Predictions of a model fitted to DFT for possibly hypothetical materials (not simulated directly):

Calculations on Tm2O2S [P-3m1] with ML-r2SCAN yield a RI of 2.17.
With ML-r2SCAN+rVV10, we obtain for the ruthenium aluminide (110) (Pm3̄m)/magnesium ditelluride (110) (Pa3̄) interface a shortest nearest-neighbour distance across the interface of 2.55 Å.